formula	space group	theory	remark	ω<sub>max</sub>(Γ) [1/cm]
sodium scandium tetrafluoride (NaScF<sub>4</sub>)	P3<sub>1</sub>, no. 144	ML-r²SCAN	without LO-TO splitting	552
K2P3O8	P4bm	ML-r2SCAN+U	without LO-TO splitting	1348
strontium zirconium lead oxide Sr<sub>3</sub>Zr<sub>4</sub>PbO<sub>12</sub>	R3m, no. 160	ML-HSE06	without LO-TO splitting	818
Sc2AlSi2BO10	C2221	ML-r²SCAN	without LO-TO splitting	1174
VSi<sub>8</sub>O<sub>2</sub>F<sub>24</sub>	P4<sub>2</sub>/mcm, no. 132	ML-r2SCAN+U	without LO-TO splitting	1047
Sc3InN4	Pm-3m	ML-r2SCANh	without LO-TO splitting	554
Nd8Sc3Ti3	R32	ML-r2SCAN+rVV10	without LO-TO splitting	197
strontium uranium nitride Sr<sub>3</sub>U<sub>2</sub>N<sub>6</sub>	C2/m, no. 12	ML-r²SCAN	without LO-TO splitting	694
HfMoGe	Pnma	ML-r²SCAN	without LO-TO splitting	293
lanthanum oxyselenide (La<sub>2</sub>O<sub>2</sub>Se)	P-3m1, no. 164	ML-r²SCAN	without LO-TO splitting	390
Na<sub>2</sub>HgSiSe<sub>4</sub>	I-4, no. 82	ML-r2SCANh	without LO-TO splitting	414
NaBaCrH6	Pm	ML-r²SCAN	without LO-TO splitting	1710
bismuth triiodide (BiI<sub>3</sub>)	R-3, no. 148	ML-r2SCAN+rVV10	without LO-TO splitting	143
BeZn<sub>3</sub>H<sub>8</sub>N<sub>4</sub>Cl<sub>4</sub>	I4mm, no. 107	ML-r2SCAN+D4	without LO-TO splitting	3665
La<sub>3</sub>LuN<sub>4</sub>O<sub>12</sub>	P3, no. 143	ML-r²SCAN	without LO-TO splitting	1342
PbC10N2H8Br2	C2/m	ML-r2SCAN+rVV10	without LO-TO splitting	3302